Calculated results with some random noise added

1. beta-Ga2O3 (C2/m), Be on Ga's site next to Be on Ga's site: approximate HSE06 defect-pair binding energy for Be_Ga(-1) + Be_Ga(-1) → Be_Ga–Be_Ga(-2) -0.59 eV
2. bulk hexagonal BN, C at a site normally held by B as a nearest neighbour of a single Mg atom replacing B: approximate HSE06 (remark: C_B–Mg_B(-2) has rearranged away from the named sites) binding energy (attraction positive) for C_B(-1) + Mg_B(-1) → C_B–Mg_B(-2) 0.95 eV
3. alpha-Al2O3 (R-3c), C on the Al site paired with a missing Al atom: approximate HSE06 thermodynamic +3/+2 level above the valence band -0.44 eV
4. diamond-cubic Ge (Fd-3m), nearest-neighbor pair of B substituting for Ge and As replacing a Ge atom: approximate HSE06 binding energy with pair and constituents neutral 1.08 eV
5. zinc-blende InP, single Cd atom replacing In directly beside Zn occupying one In site: approximate HSE06 binding energy (positive if they attract) (Cd_In(-1) + Zn_In(-1) → Cd_In–Zn_In(-2)) -0.25 eV
6. monoclinic HfO2, substitutional Ba on the Hf site and the Mg_Hf substitutional defect on neighbouring sites: approximate HSE06 (remark: the host may rearrange around Ba_Hf–Mg_Hf(-2)) -2/-4 level relative to the VBM 2.05 eV
7. c-Si, single Bi atom replacing Si with an extra N atom between lattice sites as its nearest neighbour: approximate HSE06 binding energy (positive if they attract) (between neutral defects) 1.24 eV
8. wurtzite GaN, Be at an interstitial site with substitutional Mg on the Ga site as its nearest neighbour: approximate HSE06 neutral binding energy 4.06 eV
9. low quartz (SiO2), C in place of one Si atom next to a Mg_Si substitution: approximate HSE06 (remark: C_Si–Mg_Si can rearrange into a lower defect) transition level above valence band (0/-1) 2.54 eV
10. wurtzite AlN (P63mc), C_N substitution next to O substituting for N: approximate HSE06 (remark: C_N(+5) may not be converged) binding energy (positive if they attract) (Fermi level at the valence band's top) -1.28 eV
11. ZnSe (F-43m), migration of interstitial Cl, zinc-blende, charge +1: approximate r2SCAN diffusion barrier (in all three dimensions) 0.71 eV
12. monoclinic ZrO2, complex of Nb on the Zr site and substitutional Sr on the Zr sublattice: approximate HSE06 binding energy evaluated at mid-gap 0.38 eV